Surrogate-model predictions

monoclinic HfO2 [P21/c], Ti on Hf's site next to interstitial Be by ML-HSE06 (remark: shallow levels aren't counted) => charge-state transition level (+/2+) referenced to the VBM 3.01 eV
wurtzite ZnO [P63mc], Sn on Zn's site next to interstitial vanadium (V, which isn't a vacancy) by ML-HSE06 (remark: shallow levels aren't counted) => charge-state transition level (4+/5+) referenced to the VBM 0.56 eV
3C-silicon carbide [F$\bar{4}$3m, No. 216], silver-chromium pair ($\mathrm{Ag_{C}}$–$\mathrm{Cr_{i}}$) by estimated HSE06 (remark: shallow levels aren't counted) => charge-state transition level (0/+) referenced to the VBM 1.01 eV
2H-MoS2 [P63/mmc], Sr on Mo's site next to Ta on Mo's site by ML-HSE06 (remark: shallow levels aren't counted) => charge-state transition level (3−/2−) referenced to the VBM 1.24 eV
wurtzite GaN [P63mc], Mo on Ga's site next to P on Ga's site by estimated HSE06 (remark: shallow levels aren't counted) => charge-state transition level (0/+) referenced to the VBM 3 eV
wurtzite aluminum nitride, arsenic-vacancy pair ($\mathrm{As_{Al}}$–$\mathrm{V_{Al}}$) by ML-predicted HSE06 (remark: shallow levels aren't counted) => charge-state transition level (3−/−) referenced to the VBM 4.64 eV
rutile germania [P4$_{2}$/mnm, No. 136], beryllium-potassium pair ($\mathrm{Be_{Ge}}$–$\mathrm{K_{Ge}}$) by surrogate HSE06 (remark: shallow levels aren't counted) => charge-state transition level (5−/4−) referenced to the VBM 3.14 eV
monoclinic zirconium dioxide, carbon-calcium pair ($\mathrm{C_{Zr}}$–$\mathrm{Ca_{Zr}}$) by ML-estimated HSE06 (remark: shallow levels aren't counted) => charge-state transition level (0/+) referenced to the VBM 0.72 eV